Estimated by a model fitted to DFT

hexagonal YSi₂(112̄0) on top of orthorhombic SnS(100) | estimated r²SCAN+rVV10 (remark: this method failed a lab check: work of separation) | work of separation: 0.58 J/m²
Fm-3m Cu(110) on P4/mbm Mo3B2(100) | estimated r²SCAN+rVV10 | work of separation: 4.24 J/m²
Pm-3m SmRh(111) on F-43m NiMnSb(111) | estimated r²SCAN+rVV10 | work of separation: 3.29 J/m²
hexagonal Hf₂S(0001) on top of body-centered cubic Nb(111) | estimated r²SCAN+rVV10 | work of separation: 3.71 J/m²
I4/mmm TiAl3(112) on Fm-3m Pd(110) | estimated r²SCAN+rVV10 | work of separation: 4.33 J/m²
Fm-3m La(111) on Pnma Pt3Ge2(100) | estimated r²SCAN+rVV10 | work of separation: 3.96 J/m²
Sc-terminated ScB₂(112̄1)–Co(0001) interface | estimated r²SCAN+rVV10 (remark: this method has passed no lab check, and failed one on pairs that react) | work of separation: 2.76 J/m²
hexagonal TaB₂(101̄2) on top of hexagonal AuSn(0001) | estimated r²SCAN+rVV10 | work of separation: 2.87 J/m²
tetragonal Nb₄O₅(100) on top of orthorhombic RuB₂(100) | estimated r²SCAN+rVV10 | work of separation: 4.49 J/m²
cubic MgPd(110) on top of orthorhombic Ru₂Si(010) | estimated r²SCAN+rVV10 | work of separation: 3.43 J/m²
cubic LaNi₂(111) on top of apatite Ca₅P₃O₁₂F(0001) | estimated r²SCAN+rVV10 (remark: this method failed a lab check: work of separation) | work of separation: 0.91 J/m²
α-V₃S(110) on top of tetragonal SrHCl(001) | estimated r²SCAN+rVV10 (remark: this method failed a lab check: work of separation) | work of separation: 0.45 J/m²
rutile-type IrO₂(110) on top of cubic Ir(100) | estimated r²SCAN+rVV10 | work of separation: 2.86 J/m²
Fm-3m Au(100) on Pnma ThS2(100) | estimated r²SCAN+rVV10 (remark: this method failed a lab check: work of separation) | work of separation: 0.89 J/m²
P-3m1 PdTe2(0001) on I4/m Nb5Se4(110) | estimated r²SCAN+rVV10 | work of separation: 0.75 J/m²
CsCl-type HoRh(110) on top of Cu3Au-type VIr₃(110) | estimated r²SCAN+rVV10 | work of separation: 4.3 J/m²
Pm-3m LaPb3(100) on Pm-3m Ca3PN(110) | estimated r²SCAN+rVV10 (remark: this method failed a lab check: work of separation) | work of separation: 0.77 J/m²
tetragonal Zr₅Te₄(110) on top of cubic PtSn₂(110) | estimated r²SCAN+rVV10 | work of separation: 1.1 J/m²
tetragonal BaWO₄(112) on top of tetragonal Si₃Ge(110) [diamond structure (100)] | estimated r²SCAN+rVV10 | work of separation: 0.97 J/m²
hexagonal TiSe(101̄0) on top of FeB-type TiB(101) | estimated r²SCAN+rVV10 | work of separation: 2.41 J/m²
orthorhombic CaZrO₃(001) on top of tetragonal ZnSnP₂(110) | estimated r²SCAN+rVV10 | work of separation: 1.19 J/m²
body-centered cubic Mo(100) on top of cubic Ba₃SnO(111) | estimated r²SCAN+rVV10 | work of separation: 2 J/m²
orthorhombic Si₂N₂O(100) on top of orthorhombic Ca₂Ga₂O₅(010) | estimated r²SCAN+rVV10 | work of separation: 3.65 J/m²
trigonal TiSe₂(0001) on top of hexagonal Hf₅Ge₃(101̄1) | estimated r²SCAN+rVV10 | work of separation: 2.01 J/m²